Estimated by a model fitted to DFT

- Fe4N(111)/SrSi6N8(010): ML-predicted r2SCAN+rVV10 (remark: this method failed a lab check: work of separation) ideal work of separation 3.2 J/m²
- Ba(110) in contact with ZnTiO3(10−14): ML-predicted r2SCAN+rVV10 (remark: this method failed a lab check: a work of adhesion's change between two substrates) ideal work of separation 1.5 J/m²
- Co2Si(100)/YAg(100): ML-predicted r2SCAN+rVV10 ideal work of separation 4.4 J/m²
- R-3m Bi(0001) on Pnma Sb2Se3(100): ML-predicted r2SCAN+rVV10 (remark: this method failed a lab check: work of separation) ideal work of separation 0.3 J/m²
- TaAs(103)/Sr2NI(0001): ML-predicted r2SCAN+rVV10 (remark: this method failed a lab check: work of separation) ideal work of separation 0.2 J/m²
- P42/mnm Ti2N(111) on P63/mmc Os(10-10): ML-predicted r2SCAN+rVV10 ideal work of separation 5.7 J/m²
- Pd2B(110)/V3Sn(111): ML-predicted r2SCAN+rVV10 ideal work of separation 3.8 J/m²
- RuO2(110)/ZnO(0001)A: ML-predicted r2SCAN+rVV10 (remark: this method failed a lab check: work of separation) ideal work of separation 1.9 J/m²
- Pd3Te2(010)/ZnSb(100): ML-predicted r2SCAN+rVV10 (remark: this method failed a lab check: work of separation) ideal work of separation 1.1 J/m²
- Nb(100)/TiGa3(001): ML-predicted r2SCAN+rVV10 ideal work of separation 3.6 J/m²
- Zr(0001) in contact with Li3PO4(010): ML-predicted r2SCAN+rVV10 (remark: this method failed a lab check: a work of adhesion's change between two substrates) ideal work of separation 1 J/m²
- SmRh(110)/VTc(110): ML-predicted r2SCAN+rVV10 ideal work of separation 3.7 J/m²
- LuPd(110)/Mo3Si(100): ML-predicted r2SCAN+rVV10 ideal work of separation 3.4 J/m²
- RuAl(110)/Ti3InN(100): ML-predicted r2SCAN+rVV10 ideal work of separation 4.2 J/m²
- TaIr3(111)/ScRh3(110): ML-predicted r2SCAN+rVV10 ideal work of separation 4.5 J/m²
- Pnnm Ti2Se(100) on P63/mmc Tb(10-11): ML-predicted r2SCAN+rVV10 ideal work of separation 2.9 J/m²
- InGaN2(110) [wurtzite (10-10)]/PbTi3O7(001): ML-predicted r2SCAN+rVV10 ideal work of separation 1.2 J/m²
- Mo2C(101)/Cr(110): ML-predicted r2SCAN+rVV10 ideal work of separation 4.2 J/m²
- RbHoO2(10-14)/cubic ZrO2(110): ML-predicted r2SCAN+rVV10 ideal work of separation 1.6 J/m²
- Pm-3m NiAl(110) on Immm Nb3B4(001): ML-predicted r2SCAN+rVV10 ideal work of separation 3.8 J/m²
- Cu3Au(110)/VRh3(111): ML-predicted r2SCAN+rVV10 ideal work of separation 3.5 J/m²
- CrB4(101)/Ar(100): ML-predicted r2SCAN+rVV10 (remark: this method failed a lab check: work of separation) ideal work of separation 0.3 J/m²
- P4/mmm CuAu(101) on I4/mmm ZrH2(101): ML-predicted r2SCAN+rVV10 ideal work of separation 2.3 J/m²
- P213 RhSi(100) on P6/mmm VB2(10-12): ML-predicted r2SCAN+rVV10 ideal work of separation 3.3 J/m²
- Al(111) in contact with TiC(001): ML-predicted r2SCAN+rVV10 (remark: this method has passed no lab check, and failed one on pairs that react) ideal work of separation 2 J/m²
- Ge(110)/RuGe(110): ML-predicted r2SCAN+rVV10 ideal work of separation 2.3 J/m²
- AlTi4N3(0001)/AuI(001): ML-predicted r2SCAN+rVV10 (remark: this method failed a lab check: work of separation) ideal work of separation 2.1 J/m²
- NdSF(001)/ZnV2O6(001): ML-predicted r2SCAN+rVV10 ideal work of separation 0.6 J/m²
- CaI2(0001)/WO3(001): ML-predicted r2SCAN+rVV10 ideal work of separation 0.2 J/m²
- Fm-3m Pb(110) on I-43d Sc4C3(100): ML-predicted r2SCAN+rVV10 (remark: this method failed a lab check: work of separation) ideal work of separation 1.6 J/m²
- fcc Co(111)/Te3SeO8(001): ML-predicted r2SCAN+rVV10 (remark: this method failed a lab check: work of separation) ideal work of separation 1.5 J/m²
- Pm-3n V3Ge(100) on P21/c Pt5Se4(001): ML-predicted r2SCAN+rVV10 ideal work of separation 2.9 J/m²